Output of a DFT surrogate for real and hypothetical materials (not calculations).

monoclinic C₄H₁₀CuClN₂ [#4] | ML-r2SCAN+rVV10 shifted to the HSE06 gap | estimated optical absorption onset relative to Eg 0.153 eV
triclinic Pb₁₂H₉BrN₂O₂S [#2] | ML-r2SCAN+rVV10 shifted to the HSE06 gap | estimated optical absorption onset relative to Eg 0.233 eV
monoclinic Cs₂CaI₄ [#12] | ML-r2SCAN+rVV10 shifted to the HSE06 gap | estimated optical absorption onset relative to Eg 0.185 eV
CaC4O8 [C2/m] | ML-r2SCAN+U shifted to the HSE06 gap | estimated optical absorption onset relative to Eg 0.257 eV
orthorhombic CaTl₂O₄ [#63] | ML-r2SCAN+U shifted to the HSE06 gap | estimated optical absorption onset relative to Eg 0.730 eV
hexagonal HoTa₃O₆ [#182] | ML-r2SCAN shifted to the HSE06 gap (remark: 4f levels left out) | estimated optical absorption onset relative to Eg 0.234 eV
monoclinic SbAtBr₂ [#12] | ML-r2SCAN+rVV10 shifted to the HSE06 gap | estimated optical absorption onset relative to Eg 0.247 eV
trigonal SrZnNpO₆ [#163] | ML-r2SCAN shifted to the HSE06 gap | estimated optical absorption onset relative to Eg 0.093 eV
rhombohedral Sr₇Y₆SeF₃₀ [#148] | ML-r2SCAN shifted to the HSE06 gap | estimated optical absorption onset relative to Eg 0.000 eV
Cs5IBr4 [Immm] | ML-r2SCAN+rVV10 shifted to the HSE06 gap | estimated optical absorption onset relative to Eg 0.122 eV
monoclinic Cs₃KNp₂Te₆ [#12] | ML-r2SCAN+rVV10 shifted to the HSE06 gap | estimated optical absorption onset relative to Eg 0.094 eV
rhombohedral Ti₃Tl₁₀V₂Cl₂₄ [#166] | ML-r2SCAN+U+rVV10 shifted to the HSE06 gap | estimated optical absorption onset relative to Eg 0.215 eV